Estimated by a model fitted to DFT

Q: What does ML-predicted HSE06 give for the indium–fluorine complex (In_C–Fᵢ) in diamond (C)?
A: The complex binding energy for In_C⁻ + Fᵢ⁻ → (In_C–Fᵢ)²⁻ (positive = bound) is -0.87 eV.

Q: What does ML-HSE06 give for the iron–scandium complex (Fe_Hf–Sc_Hf) in monoclinic HfO₂?
A: The complex binding energy for neutral pair from neutral constituents (positive = bound) is 0.56 eV.

Q: What does ML-estimated HSE06 give for Al on Mo's site next to W on Mo's site in 2H-MoS2 (P63/mmc)?
A: The complex binding energy for Al_Mo⁻ + W_Mo⁰ → (Al_Mo–W_Mo)⁻ (positive = bound) is -0.12 eV.

Q: What does ML-estimated HSE06 give for Se on As's site next to a vacancy of Ga in zinc-blende GaAs (F-43m)?
A: The complex binding energy for Fermi level in the middle of the gap (positive = bound) is 1.39 eV.

Q: What does ML-estimated HSE06 give for C on N's site next to interstitial Cr in wurtzite AlN (P63mc)?
A: The complex binding energy for C_N⁺ + Crᵢ²⁺ → (C_N–Crᵢ)³⁺ (positive = bound) is 1.39 eV.

Task: estimate the ML-predicted HSE06 result for the chlorine–manganese complex (Clᵢ–Mnᵢ) in diamond cubic Si (Fd-3m, cubic).
Answer: complex binding energy for neutral pair from neutral constituents (positive = bound) 1.31 eV

Q: What does surrogate HSE06 give for the beryllium–lanthanum complex (Be_Ga–La_Ga) in monoclinic Ga₂O₃?
A: The complex binding energy for Be_Ga⁺ + La_Ga⁰ → (Be_Ga–La_Ga)⁺ (positive = bound) is 1.07 eV.

Task: estimate the ML-HSE06 result for the beryllium–vacancy complex (Be_Al–Vac_O) in θ-Al₂O₃ (C2/m, monoclinic).
Answer: complex binding energy for Be_Al⁻ + Vac_O⁰ → (Be_Al–Vac_O)⁻ (positive = bound) 0.22 eV

Task: estimate the estimated HSE06 result for the silicon–tungsten complex (Si_Sr–W_Ti) in tetragonal TiSrO₃.
Answer: complex binding energy for Fermi level in the middle of the gap (positive = bound) 0.18 eV

Task: estimate the ML-estimated HSE06 result for the silicon–tungsten complex (Si_Zr–W_Zr) in monoclinic ZrO₂ (P2₁/c, monoclinic).
Answer: complex binding energy for neutral pair from neutral constituents (positive = bound) 0.13 eV

Task: estimate the estimated HSE06 result for the arsenic–copper complex (As_O–Cu_In) in bixbyite In₂O₃.
Answer: complex binding energy for neutral pair from neutral constituents (positive = bound) 3.5 eV

Task: estimate the ML-estimated HSE06 result for the phosphorus–chromium complex (P_Ge–Crᵢ) in diamond-cubic Ge (Fd-3m, cubic).
Answer: complex binding energy for neutral pair from neutral constituents (positive = bound) 0.27 eV

Task: estimate the ML-estimated HSE06 result for the vacancy–sodium complex (Vac_O–Naᵢ) in ceria (CeO₂) (Fm-3m, cubic).
Answer: complex binding energy for neutral pair from neutral constituents (positive = bound) 0.55 eV

Task: estimate the estimated HSE06 result for P on Si's site next to Se on Si's site in zinc-blende SiGe (F-43m) (an ordered alloy).
Answer: complex binding energy for P_Si⁺ + Se_Si⁺ → (P_Si–Se_Si)²⁺ (positive = bound) -0.19 eV

Q: What does ML-predicted HSE06 give for the tellurium–sodium complex (Te_As–Naᵢ) in CuAu-type GaInAs₂ (ordered arrangement of the alloy atoms)?
A: The complex binding energy for Te_As⁺ + Naᵢ⁺ → (Te_As–Naᵢ)²⁺ (positive = bound) is -0.34 eV.

Q: What does ML-HSE06 give for the gallium–silicon complex (Ga_P–Si_In) in zinc-blende InP?
A: The complex binding energy for Ga_P²⁻ + Si_In⁺ → (Ga_P–Si_In)⁻ (positive = bound) is 1 eV.